Predictions of a model fitted to DFT for real and hypothetical materials.

According to ML-hybrid DFT (HSE06), Sn₂SrS₅(011) surface (#56) (from the bulk band edges) has an ionization potential of 6.60 eV. According to ML-HSE06+D3, ordered In₀.₈Al₀.₂P (#82) has an estimated band gap of 1.98 eV. At the ML-DFT (r2SCAN) level, Tl₂HfP₂WO₁₁(100) surface (#2) shows a surface energy of 0.36 J/m². At the ML-DFT (r2SCAN) level, Nb and Pd on each other's sites in NbPdSi (Pnma) (charge: 0) shows an energy to exchange two nearby atoms of 1.45 eV.